None of the values below was calculated or measured; each is a machine-learned estimate of what the named method would yield. Some random noise has been added.

The entry for the barium–palladium complex (Ba(Ge)–Pd(Si)) in zinc blende Si0.5Ge0.5 (F-43m, no. 216, modeled as an ordered alloy) records the ML-HSE06 binding energy (neutral defects, positive = bound) as about 2.08 eV.
When the complex formed when one Ni atom in an interstitial position joins a monovacancy with four Se substituted in its first shell in Si is treated with ML-HSE06, the capture energy (drop in energy on adding one neutral interstitial to the neutral cluster) is 1.18 eV.
Modelling In on the Si sublattice where W meets Si (111) (remark: an idealized interface) with ML-r2SCAN, one finds that the bulk-to-interface segregation energy is -0.8 eV.
ML-r2SCAN minimum segregation energy (interface minus semiconductor interior, at the most favourable site) for Ti at an interstitial site at the boundary between Si (001) and a film of a-Ho2Si2O7 (remark: an idealized interface; a learned potential made the glass): about -4.5 eV.
At the ML-r2SCAN+rVV10 level, the work of adhesion (energy per area to part the interface into relaxed surfaces, leaving the impurity where the energy is lower) for the interface between Pd (001) and HfO2 (-111) (baddeleyite type) containing 0.61 ML of Mg (remark: this method failed a lab check: a work of adhesion's change between two substrates) is 1.67 J/m².
The value we adopt for the ML-HSE06 binding energy (energy cost of separating the pair) for neutral defects of the Mn–Sr complex (Mn_Ge–Sr_Ge) in Ge is 1.4 eV.
Method: ML-r2SCAN; property: interfacial segregation energy (energy at the preferred interface site, taking the semiconductor interior as zero); structure: the WNi4/Ge (111) heterointerface hosting substitutional Bi on the Ge site (remark: an idealized interface); value: -1.4 eV.
We consider a single Au interstitial located at the SiGe (001)/Sr5Ge3 boundary (remark: an idealized interface), for which the ML-r2SCAN segregation energy (negative when the best interface site is more stable than a site inside the semiconductor) is -3.3 eV.
Q: What is the ML-r2SCAN interfacial dopant segregation energy for Be occupying one Si site at the boundary between Si (110) and a film of YPt2 (relaxed from COD 2310882) (remark: an idealized interface)? A: about -1.72 eV.
For Cl on O's site next to La on N's site in Si2N2O (Cmc21), we find the ML-HSE06 pair binding energy for neutral pair from neutral constituents (energy released on pairing) to be 2.8 eV.
The value we adopt for the ML-HSE06 interstitial trapping energy (energy before capture minus energy after, neutral charge states throughout) of the dopant-decorated vacancy BeV in diamond-cubic Ge (Fd-3m) with one Ta atom in an interstitial position attached is about 3.5 eV.
The pairing energy for neutral pair from neutral constituents (energy cost of separating the pair) for the (Co(Hf) + Cᵢ) complex in monoclinic hafnium oxide, according to ML-HSE06, is 3.17 eV.
Going by ML-r2SCAN, the segregation energy (minimum dopant energy over interface sites minus its energy within the semiconductor) for the Zn-on-Ge substitution in the interfacial region of Y/Ge (001) (remark: an idealized interface) should be -1.5 eV.
The ML-r2SCAN result for the interfacial segregation energy of the PdGe/Ge (111) heterointerface hosting one Zn atom in an interstitial position (remark: an idealized interface) is -2.7 eV.
According to ML-HSE06, the binding energy (energy cost of separating the pair) for neutral defects for a pair made of platinum replacing titanium and arsenic replacing titanium in rutile O2Ti (#136) equals 2.51 eV.
[ML-HSE06] The binding energy (separated minus paired, all defects neutral) for monolayer MoS2 with the Ga_Mo substitutional defect sitting right next to an added Ni atom on top of the layer is 2.53 eV.
ML-r2SCAN predicts the segregation energy (dopant energy at the best interface site minus that inside the semiconductor) for Al substituting for Si at the plane of contact between ZrAs and Si (111) (remark: an idealized interface) to be about -1.0 eV.
